Task: estimate the ML-r2SCAN+rVV10 result for AlP(110) on an InGaSb2(100) [zincblende (110)] substrate (remark: this method failed a lab check).
Answer: work per unit area to separate the interface into two free surfaces 0.7 J m-2

Q: What does ML-r2SCAN+rVV10 give for PrSF(001) on a hexagonal MoTe2(0001) substrate (remark: this method failed a lab check)?
A: The work per unit area to separate the interface into two free surfaces is 0.3 J m-2.